# Learned estimates of DFT results (not calculations)

crystal & space group & functional & hole density of states mass [m_e] \\
\hline
TlNaPb$_{2}$Cl$_{6}$ & R3 & ML-r2SCAN+rVV10 & 1.77 \\
CaTeUO6 & P-31c & ML-r²SCAN & 6.2 \\
CaBeSi$_{2}$N$_{4}$ & I$\bar{4}$ & ML-r²SCAN & 4.6 \\
Mo$_{3}$O$_{7}$Cl$_{4}$ & P2$_{1}$/c & ML-r2SCAN+rVV10 & 6.7 \\